Values estimated by a neural network (not calculations)

(110) NbHfHgTlO<sub>6</sub> surface (Aem2); ML-r²SCAN; surface energy 0.8 J/m2
non-crystalline magnesium-arsenic (55 at.% Mg and 45 at.% As); ML-r2SCAN+rVV10 (remark: a learned potential made the glass); density 3.5 g/cm³
LiTl<sub>4</sub>GeBi<sub>3</sub> (R-3m); ML-r2SCAN+rVV10; estimated band gap 0.0 eV
La3Co7Pd2 (R-3m); ML-r²SCAN; plasma frequency 2.0 eV
solid solution of bromine in silver at a temperature of 800 K; ML-r²SCAN; free energy of segregation to grain boundaries -0.5 eV
BaCO<sub>3</sub>·H<sub>2</sub>O (Ama2); ML-r²SCAN (remark: without LO-TO splitting); top optical phonon 3404 cm-1
amorphous GeHfO3 on GaN; ML-r2SCAN with hybrid band edges (remark: a learned potential made the glass; this method failed a lab check); electron barrier 1.5 eV
Sb<sub>3</sub>AsS<sub>6</sub> (P2<sub>1</sub>/m); ML-r2SCAN+rVV10; estimated band gap 0.5 eV
non-crystalline Si-Al-P-O (cation ratio Si:Al:P = 43:44:13); ML-r2SCAN with HSE06's shift (remark: a learned potential made the glass; this method failed a lab check); estimated Tauc gap 6.7 eV
single-layer PdSe<sub>2</sub> in contact with AuAl<sub>2</sub>(111); ML-r2SCAN+rVV10; unrelaxed work of separation 2.1 J/m²
CuGeAsO (R3m); ML-r2SCANh; electronic permittivity 8
C₁₅H₁₃TlN₂OS₂ (P1̄); ML-r2SCAN+rVV10; mean electron mass 5 m_e
CuRh<sub>2</sub>Zr<sub>3</sub> (Cmmm); ML-r²SCAN; estimated band gap 0.0 eV
ordered Ba<sub>0.75</sub>Ca<sub>0.25</sub>Se (Cmmm); ML-r2SCAN and r2SCAN+rVV10; electronic permittivity 4.9
non-crystalline germanium-arsenic-antimony (30 at.% Ge, 7 at.% As and 63 at.% Sb); ML-r2SCAN+D3 (remark: a learned potential made the glass); formation energy 0.0 eV/atom
CaSr2MgSi2O8 (P-3m1); ML-HSE06; electronic permittivity 2.9
TlCd<sub>2</sub>O<sub>5</sub>Sc (Pc); ML-HSE06; estimated band gap 1.8 eV
film of tetragonal BiOCl(001) on tetragonal TaAs(001); ML-r2SCAN+rVV10 (remark: this method failed a lab check); work of separation 1.7 J/m²
monolayer ZrS2 on NbC(100); ML-r2SCAN+rVV10 with HSE06 band edges (remark: this method failed a lab check); electron barrier 0.3 eV
Al<sub>2</sub>Ag<sub>2</sub>B<sub>2</sub>Pd<sub>8</sub>Se<sub>5</sub> (P4mm); ML-r²SCAN; shear modulus 29 GPa
non-crystalline Bi-W-O (cation ratio Bi:W = 69:31); ML-r2SCAN+rVV10 (remark: a learned potential made the glass); formation energy -1.8 eV/atom
In<sub>3</sub>SbP<sub>2</sub> (F-43m); ML-r2SCAN+rVV10; mean linear thermal expansion at 300 K 5 ppm/K
crystalline Ni<sub>3</sub>Ta/amorphous HfO<sub>2</sub> interface; ML-r²SCAN (remark: a learned potential made the glass; this method failed a lab check); effective work function 4.1 eV
Ca2AlRhO6 (P21/c); ML-r²SCAN; shear modulus 93 GPa